Surrogate-model predictions

HfO2 (Pca21), P on Hf's site next to interstitial F
functional: surrogate HSE06 hybrid DFT
binding energy Eb for P_{Hf}⁺¹ + F_{i}⁺¹ ⇌ (P_{Hf}-F_{i})⁺² (positive if bound): 0.53 eV

C (Fd-3m), As-Be pair (As_{C}–Be_{i})
functional: ML-HSE06 hybrid DFT
binding energy Eb for As_{C}⁺¹ + Be_{i}⁰ ⇌ (As_{C}-Be_{i})⁺¹ (positive if bound): 0.21 eV

cubic GaAs, Al-vacancy pair (AlGa–VGa)
functional: ML-predicted HSE06 hybrid DFT
binding energy Eb for neutral pair from neutral constituents (positive if bound): 0.03 eV

α-GaN, In-Sn pair (InGa–SnGa)
functional: estimated HSE06 hybrid DFT
binding energy Eb for EF = Ev + Eg/2 (positive if bound): -0.02 eV

4H-SiC (P63mc), interstitial Mn next to interstitial Na
functional: estimated HSE06 hybrid DFT
binding energy Eb for Mn_{i}⁰ + Na_{i}⁺¹ ⇌ (Mn_{i}-Na_{i})⁺¹ (positive if bound): 0.39 eV

diamond-cubic Ge (Fd-3m), Sn on Ge's site next to interstitial Be
functional: estimated HSE06 hybrid DFT
binding energy Eb for p-type limit, EF = Ev (positive if bound): 0.04 eV